Neural-network predictions for known or invented materials

[an ML model of a learned potential] amorphous 56.1SiO₂–27.3Al₂O₃–9.4Ta₂O₅–7.2Y₂O₃ (mol%): ρ_mass = 3.50 g/cm3
[an ML model of a learned potential] a-Se₂₇Ge₁₂S₆₁: ρ_mass = 2.73 g/cm3
[an ML model of a learned potential] amorphous 88.9SiO₂–11.1Al₂O₃ (mol%): ρ_mass = 2.25 g/cm3
[an ML model of a learned potential] a-As₃₀Ga₁₇Te₅₃: ρ_mass = 5.22 g/cm3
[an ML model of a learned potential] amorphous 33.6Al₂O₃–57.1SiO₂–9.3Y₂O₃ (mol%): ρ_mass = 2.91 g/cm3
[an ML model of a learned potential] amorphous Si70Mg30 oxynitride with 27% N: ρ_mass = 2.65 g/cm3
[an ML model of a learned potential] a-Ge₁₇Si₁₃S₅₀Te₂₀: ρ_mass = 2.98 g/cm3
[an ML model of a learned potential] amorphous Ge37Te51S12: ρ_mass = 4.95 g/cm3
[an ML model of a learned potential] a-Si₀.₅₄Ta₀.₃₉La₀.₀₇O₁.₅₉₈N₀.₃₇₅: ρ_mass = 4.78 g/cm3
[an ML model of a learned potential] amorphous 62Y₂O₃–23.1Ta₂O₅–14.8SiO₂ (mol%): ρ_mass = 5.72 g/cm3
[an ML model of a learned potential] amorphous Mg79Ti21 oxide: ρ_mass = 3.40 g/cm3
[an ML model of a learned potential] a-Si₀.₅₂Ta₀.₂₈Mg₀.₂O₁.₃₄N₀.₄: ρ_mass = 4.34 g/cm3
[an ML model of a learned potential] amorphous Y74S26 oxynitride with 40% N: ρ_mass = 4.86 g/cm3
[an ML model of a learned potential] a-As₄₀Sb₂₃Te₂₈Se₉: ρ_mass = 5.45 g/cm3
[an ML model of a learned potential] Ta0.61Si0.36Y0.03O2.09N0.13 glass: ρ_mass = 5.25 g/cm3
[an ML model of a learned potential] a-Si₀.₈₃Sc₀.₁₇O₁.₃₄₆N₀.₃₈: ρ_mass = 2.63 g/cm3